Estimates for ideal, clean interfaces

Crystal; Method; Remark; Work of separation W_sep [J/m^2]
tetragonal Ti₅Te₄ (100) on top of hexagonal TlInS₂ (0001); ML-estimated r²SCAN+rVV10; this method failed a lab check: work of separation; 0.5
orthorhombic Cr₃C₂ (100) on top of orthorhombic Sr₂Nb₂O₇ (010); ML-estimated r²SCAN+rVV10; this method failed a lab check: work of separation; 1.85